Surrogate-model predictions

ML-estimated HSE06 run on monoclinic HfO2 (space group P21/c), Al on Hf's site next to P on Hf's site finished: E_b for neutral defects (energy cost of separating the pair) = 4.16 eV
ML-HSE06 run on ZB gallium monoarsenide, nearest-neighbor Na(Ga)–Zr(Ga) pair finished: E_b for neutral defects (energy cost of separating the pair) = 1.63 eV
surrogate HSE06 run on diamond-cubic germanium, nearest-neighbor Sb(Ge)–Mn(i) pair finished: E_b for Sb(Ge)^{+} + Mn(i)^{+} → (Sb(Ge)–Mn(i))^{2+} (energy cost of separating the pair) = -0.14 eV
ML-predicted HSE06 run on w-aluminium nitride, nearest-neighbor Ag(Al)–Al(i) pair finished: E_b for Ag(Al)^{-} + Al(i)^{3+} → (Ag(Al)–Al(i))^{2+} (energy cost of separating the pair) = 3 eV
ML-HSE06 run on HfZrO4 (space group Pc), Sb on Hf's site next to Y on Hf's site, an ordered alloy finished: E_b for Sb(Hf)^{-} + Y(Hf)^{-} → (Sb(Hf)–Y(Hf))^{2-} (energy cost of separating the pair) = -0.08 eV
estimated HSE06 run on β-gallium sesquioxide, nearest-neighbor V(Ga)–Ni(i) pair finished: E_b for Fermi level at the host's own trapped hole's level (energy cost of separating the pair) = 0.84 eV
surrogate HSE06 run on 4H-SiC (space group P63mc), P on C's site next to Sn on Si's site finished: E_b for neutral defects (energy cost of separating the pair) = -0.24 eV
ML-predicted HSE06 run on wurtzite gallium mononitride, nearest-neighbor Hf(Ga)–F(i) pair finished: E_b for Hf(Ga)^{+} + F(i)^{0} → (Hf(Ga)–F(i))^{+} (energy cost of separating the pair) = 0.58 eV
ML-predicted HSE06 run on diamond cubic Si (space group Fd-3m), Sn on Si's site next to interstitial Mn finished: E_b for Sn(Si)^{0} + Mn(i)^{0} → (Sn(Si)–Mn(i))^{0} (energy cost of separating the pair) = 0.1 eV
surrogate HSE06 run on α-quartz silicon(IV) oxide (space group No. 154), nearest-neighbor Si(O)–Zr(Si) pair finished: E_b for Si(O)^{3+} + Zr(Si)^{0} + 2 h⁺ → (Si(O)–Zr(Si))^{5+} (energy cost of separating the pair) = 4.2 eV
ML-HSE06 run on 2H-WS2 (space group P63/mmc), Hf on W's site next to O on S's site finished: E_b for neutral defects (energy cost of separating the pair) = 0.6 eV
ML-estimated HSE06 run on bixbyite diindium trioxide (space group No. 206), nearest-neighbor In(O)–Mn(i) pair finished: E_b for In(O)^{3+} + Mn(i)^{2+} → (In(O)–Mn(i))^{5+} (energy cost of separating the pair) = -1.22 eV
ML-predicted HSE06 run on alpha-aluminum(III) oxide, nearest-neighbor V(O)–C(i) pair finished: E_b for p-type limit, E_F = E_v (energy cost of separating the pair) = -2.36 eV
surrogate HSE06 run on zinc-blende SiGe (space group F-43m), B on Si's site next to H on Si's site, an ordered alloy finished: E_b for B(Si)^{-} + H(Si)^{-} → (B(Si)–H(Si))^{2-} (energy cost of separating the pair) = -0.24 eV